# Properties predicted by machine learning for possibly hypothetical materials

[ML-r2SCAN with HSE06 band edges] Ca7HfN6 [Ibam], interstitial H (remark: further charges may be stable): donor level (0/+) above Ev = 2.0 eV